Compound; Symmetry; Functional; Remark; Result
CoAs2; Pnnm; ML-r²SCAN+rVV10; -; estimated band gap 0.00 eV
Er5MoS4; I4/m, tetragonal; ML-r2SCAN; -; energy of formation -1.77 eV per atom
CdTe0.0625S0.9375/Hg0.375Zn0.625S0.0625Se0.9375 heterojunction, (001) orientation, at the in-plane lattice constant of In0.0625Ga0.9375As; -; ML-HSE06+SOC; this method failed a lab check; electron barrier from the first layer into the second -0.15 eV
V2AgS4 (2L); -; ML-r²SCAN+rVV10; this method failed a lab check; work of separation 0.438 J/m²